Estimates, from a fitted model

pretty sure the ML-estimated hardness of PdB is 900 HV
pretty sure the ML-estimated hardness of Tl₃Se₂ is 36 HV
pretty sure the ML-estimated hardness of TlH2Ir3S is 556 HV